Surrogate-model predictions

surrogate HSE06 predicts that interstitial C next to interstitial H in cubic BAs [F-43m] has an Eb (energy released on pairing) for C_i^× + H_i^• -> (C_i-H_i)^• of 1.85 eV.
ML-estimated HSE06 predicts that the complex formed by an antimony-for-hafnium substitution and a titanium-for-hafnium substitution in HZO [No. 7] (alloy with ordered site occupancy) has an Eb (energy released on pairing) for Sb_Hf^• + Ti_Hf^• -> (Sb_Hf-Ti_Hf)^•• of 0.02 eV.
estimated HSE06 predicts that the complex formed by an aluminum-for-calcium substitution and a chlorine-for-fluorine substitution in fluorite calcium fluoride has an Eb (energy released on pairing) for Al_Ca′ + Cl_F^× -> (Al_Ca-Cl_F)′ of 1.05 eV.
ML-predicted HSE06 gives Mn_i diffusion in zircon-type hafnium silicate (charge state +3) a migration barrier of 0.68 eV.
surrogate HSE06 gives Na on Mg's site next to interstitial F in MgO [Fm-3m] an Eb (energy released on pairing) for Na_Mg^× + F_i^• -> (Na_Mg-F_i)^• of 0.91 eV.
surrogate HSE06 gives As on Si's site next to Ca on Si's site in alpha-quartz SiO2 [P3221] (remark: shallow levels aren't counted) a trap level Et − Ev (2+/+) of 0.55 eV.
ML-predicted HSE06 gives the complex formed by a tin-for-gallium substitution and a strontium-for-gallium substitution in IGZO [No. 10] (alloy with ordered site occupancy) (remark: shallow levels aren't counted) a trap depth Ec − Et (+/0) of 2.54 eV.
ML-predicted HSE06 predicts that the complex formed by a chlorine-for-sulfur substitution and an interstitial lithium atom in molybdenite (molybdenum disulfide) [No. 194] has an Eb (energy released on pairing) for Cl_S^× + Li_i^• + e⁻ -> (Cl_S-Li_i)^× of 0.09 eV.
estimated r2SCAN predicts that C_i diffusion in β-gallium oxide (charge state +2) has a migration barrier of 1.32 eV.
surrogate HSE06 gives the complex formed by silicon on the carbon site and an interstitial lithium atom in 4H-silicon carbide an Eb (energy released on pairing) for Fermi energy at the conduction band edge of 0.52 eV.
ML-predicted HSE06 gives Hf on Zn's site next to Sc on Zn's site in zinc-blende ZnSe [F-43m] (remark: shallow levels aren't counted) a trap level Et − Ev (3+/2+) of 1.6 eV.
surrogate HSE06 gives the complex formed by a silver-for-indium substitution and a phosphorus vacancy defect in zinc-blende indium phosphide an Eb (energy released on pairing) for Ag_In^× + Vac_P^• -> (Ag_In-Vac_P)^• of 2 eV.
ML-predicted HSE06 gives Ta_i diffusion in rutile titanium dioxide (charge state +5) a migration barrier of 1.31 eV.
surrogate HSE06 gives interstitial H next to interstitial Li in zinc-blende GaP [F-43m] an Eb (energy released on pairing) for Fermi energy at the valence band edge of -0.26 eV.
estimated HSE06 gives the complex formed by a germanium-for-indium substitution and an interstitial nickel atom in bixbyite indium oxide [No. 206] (remark: shallow levels aren't counted) a trap level Et − Ev (2+/+) of 1.96 eV.
estimated r2SCAN gives S_i diffusion in zinc-blende gallium antimonide (charge state 0) a migration barrier of 0.75 eV.